# Learned estimates of DFT results for known or invented materials

ML-r²SCAN+rVV10 with HSE06 band edges run on Ce (001) coating on rock salt-type KBr (110) finished: barrier height Φ_Bn = 0.97 eV
ML-r2SCAN run on crystalline Ru₃Ir/SiO₂ gate stack (remark: a learned potential made the glass) finished: work of separation W_sep without relaxation = 0.66 J/m2
an ML model of the study of a defect (r²SCAN, against HSE06's band edges) run on AlSiAsO₆ in Pmn2₁, #31, hydrogen interstitial defect (Hᵢ) (remark: further charges may be stable) finished: defect formation enthalpy at mid-gap E_F under the growth conditions most favourable to the defect = 0.83 eV
ML-r²SCAN+rVV10 with HSE06 band edges run on InGaZnO₄ (112̄0) (R3m) contacted by Zr (101̄0) (P6₃/mmc) (remark: this method failed a lab check) finished: barrier height Φ_Bn = -0.17 eV
ML-r²SCAN+rVV10 run on melt-quenched amorphous Sn₀.₆₈Hf₀.₃₂O₂ (remark: a learned potential made the glass) finished: mass density ρ_m = 7.45 g cm⁻³
ML-r²SCAN+U run on silicon dioxide in I4/mmm, #139, neutral oxygen vacancy (V_O), O-rich growth conditions finished: E_f = 5.68 eV
ML-r2SCAN run on La₂O₂(TeO₄) in C2/c, #15, neutral oxygen vacancy (V_O), O-rich growth conditions finished: E_f = 1.85 eV
ML-r²SCAN+rVV10 run on Au (001) coating on monoclinic tungsten trioxide-type WO₃ (001) (remark: this method failed a lab check) finished: ideal work of separation (W_sep) = 0.52 J/m2